Estimates, from a fitted model

# ML-estimated bulk modulus [GPa]; ML-estimated formation enthalpy [eV/atom]
Cd2Rb2SrO4 | 58, -1.73
NbGe3 | 134, -0.30
NdRh3O | 172, -1.11
Ta0.2W0.8B | 345, -0.48
GeSe5 | 15.3, -0.14
Co3Cs5F11 | 30.2, -2.69
PdCrZrAl | 140, -0.51
Ti0.83Mn0.17 | 117, -0.06
Sb2F | 35.5, -0.90
LaTeBr | 44.3, -2.01
PbCe3C | 63, -0.61
CoGa2Se4 | 44.3, -0.65
AlSiMo | 175, -0.44
TiSeO | 51, -2.18
Ni2SW3 | 258, -0.24
PFeNi | 180, -0.51
SrTiSi3O9 | 119, -3.23
CaEr2O4 | 124, -3.73
YSrGe4N7 | 149, -0.70
Ba0.42Ni4Sn2.6Sb9.4 | 78, -0.26
SnH2 (Fm-3m, #225) | 13.2, 0.20
YbPO3 | 107, -3.07
InCeO3 (Pnma, #62) | 159, -2.89
Pt2P | 211, -0.44